* Li2ZnGe (F-43m): ML-GGA-PBEsol shear modulus 46.4 GPa
* Li$_2$CaSiSe$_4$ (I$\bar{4}$2m): ML-r²SCAN electronic part of the relative permittivity (ε$_{el}$) 5.37
* interface of KNbO$_3$ with SrTi$_{0.25}$Hf$_{0.75}$O$_3$, coherently strained to (001)-oriented Ba$_{0.5}$Sr$_{0.5}$HfO$_3$: an ML model of a dielectric-dependent hybrid+SOC (remark: this method failed a lab check) valence-band offset (KNbO$_3$ minus SrHf$_{0.75}$Ti$_{0.25}$O$_3$) 0.53 eV
* amorphous Si$_{20}$Y$_{12.2}$Mg$_{4.8}$O$_{63}$: an ML model of a learned potential density ρ 3.42 g/cm3
* interface between TiN and Ge (110): ML-r2SCAN with HSE06 band edges (remark: this method failed a lab check) Schottky barrier height for electrons 0.65 eV
* Ca$_6$Ga$_2$As$_2$Se$_5$ (P6$_3$/mmc), (10$\bar{1}$3) surface, from the bulk band edges: ML-HSE ionisation energy 3.74 eV
* SrAgAsO$_4$ (P2$_1$/m), (10$\bar{1}$) surface: ML-r²SCAN E$_{surf}$ 0.45 J m⁻²
* amorphous silicon-arsenic-tellurium (16 at.% Si, 10 at.% As and 74 at.% Te): an ML model of a learned potential density ρ 4.98 g/cm3
* Ba$_2$Mn$_3$Cu$_9$P$_7$ (P$\bar{6}$): ML-r²SCAN plasma energy 1.34 eV
* (132) Ba1 La1 Ni1 S3 surface (Cmcm, orthorhombic): ML-r2SCAN+rVV10 ionisation energy 3.49 eV
* Nb$_2$W$_3$O$_{14}$ (Pmmn): ML-r²SCAN r2SCAN electronic dielectric constant 5.02
* Bi$_6$CrAl$_2$ (P$\bar{6}$2m): ML-r²SCAN shear modulus 12.4 GPa
* I4/mmm La2O2Te(101) on Fm-3m KI(110): ML-r2SCAN+rVV10 with HSE06 band edges valence-band offset (La$_2$O$_2$Te minus KI) 1.90 eV
* a-HfSiO$_4$ with a crystalline MoTiN$_2$ overlayer, with 2 O/nm² at the interface: ML-r²SCAN (remark: a learned potential made the glass; this method failed a lab check) effective metal work function 4.88 eV
* NaYS$_2$ (0001) (R$\bar{3}$m) contacted by CoSi (111) (P2$_1$3), lattice match 2: ML-r2SCAN+rVV10 with HSE06 band edges (remark: this method failed a lab check) Schottky barrier height for electrons 1.39 eV
* KLaTe$_2$ (10$\bar{1}$4) (R$\bar{3}$m) contacted by Cu (111) (Fm$\bar{3}$m): ML-r2SCAN+rVV10 with HSE06 band edges (remark: this method failed a lab check) Schottky barrier height for electrons 0.50 eV